Estimated by a model fitted to DFT

ML-HSE06 predicts that the Al_Si-As_O pair in α-quartz SiO2 (remark: shallow levels aren't counted) has a position of the +1/0 level above the VBM of 2.65 eV.